Learned estimates of DFT results for possibly hypothetical materials (not first-principles results).

Q: What does ML-DFT (r2SCAN) give for the (105) face of CeIrTa2 (space group Immm, #71)?
A: The CO adsorption energy (r2SCAN) is -3.07 eV.

Q: What does ML-r²SCAN and r²SCAN+rVV10 give for Mg8Cr2Hg7S18 (space group P1)?
A: The ion-clamped dielectric constant is 5.95.

Task: estimate the ML-r²SCAN+rVV10 result for SO (space group P21).
Answer: estimated E_g 1.80 eV

Task: estimate the ML-r²SCAN+rVV10 result for monolayer antimonene/Ru(0001).
Answer: unrelaxed work of separation W_sep 1.94 J m⁻²

Q: What does ML-DFT (r2SCAN) give for Cu4Ga3SiZr8 (space group P2/c, #13)?
A: The bulk elastic modulus is 122 GPa.

Task: estimate the ML-DFT (r2SCAN) result for Si(001) contacted by ErZn12.
Answer: interfacial energy γ 0.99 J m⁻²

Q: What does ML-DFT (r2SCAN) give for the (110) face of Al4Co4Sr (space group I4/m, #87)?
A: The work function Φ is 2.49 eV.

Q: What does ML-hybrid DFT (HSE06) give for C13H11N3OS (space group P-1, #2)?
A: The estimated E_g is 3.38 eV.

Task: estimate the ML-DFT (r2SCAN) result for Y2W2O9 (space group P-6m2).
Answer: formation energy per atom -2.88 eV per atom

Task: estimate the ML-r²SCAN with HSE06 band edges result for diamond(001) contacted by ZrBi (remark: this method failed a lab check).
Answer: electron barrier height 4.07 eV

Task: estimate the ML-DFT (r2SCAN) result for La9Y2Tl6Ga3SiNi4 (space group P1).
Answer: intraband plasma frequency 1.55 eV

Task: estimate the ML-DFT (r2SCAN) result for the (10-10) face of GaSbSi2 (space group P6_3mc, #186).
Answer: specific surface energy 0.84 J m⁻²

Task: estimate the ML-DFT (r2SCAN) result for LiO10PaSiV2 (space group Pca2_1, #29).
Answer: m_h 4.8 mₑ

Q: What does ML-DFT (r2SCAN) give for CoCuGaHf (space group F-43m, #216)?
A: The modulus of rigidity (G) is 57 GPa.

Task: estimate the ML-r²SCAN with HSE06's shift result for amorphous Nb82Hf12Sc6 oxide (remark: a learned potential made the glass; this method failed a lab check).
Answer: estimated E_Tauc 4.21 eV

Task: estimate the ML-r²SCAN+rVV10 result for amorphous B43C38H19 at 1.436 g/cm³ (remark: a learned potential made the glass).
Answer: formation energy E_f 0.30 eV per atom

Task: estimate the ML-r²SCAN with HSE06's shift result for a-Al0.38Ti0.31Si0.16Sr0.15O1.66 (remark: a learned potential made the glass; this method failed a lab check).
Answer: estimated E_Tauc 4.56 eV

Task: estimate the ML-DFT (r2SCAN) result for Lu4O12Ti3 (space group P1, #1) (T/K = 300).
Answer: monoisotopic lattice thermal conductivity 3.7 W/mK

Task: estimate the ML-r²SCAN with hybrid band edges, after melting in r²SCAN result for an amorphous Al2O3/SiGe gate stack (remark: this method failed a lab check).
Answer: electron barrier from SiGe into Al2O3 2.07 eV

Task: estimate the ML-DFT (r2SCAN) result for the (110) surface of MgGeSiO5 (space group C2/c).
Answer: valence band maximum below the vacuum level 7.64 eV

Q: What does ML-DFT (r2SCAN) give for AgAl24O36 (space group P2/m)?
A: The effective mass of electrons is 6.0 mₑ.

Task: estimate the ML-r²SCAN+rVV10 result for a film of Ir(111) on O-terminated PtCoO2(0001) (remark: this method failed a lab check).
Answer: W_sep 3.04 J m⁻²

Q: What does ML-r²SCAN+rVV10 give for the neutral point defect V_La in LaSb2Se4 (space group Cmcm, #63) (lanthanum chemical potential at its upper limit)?
A: The defect formation energy is 4.86 eV.

Q: What does an ML model of the study of adsorption in HSE06 (starting from r²SCAN+rVV10's structures) give for the (010) surface of ScBiS3 (space group Cmc21)?
A: The CO adsorption energy (HSE06) is -0.13 eV.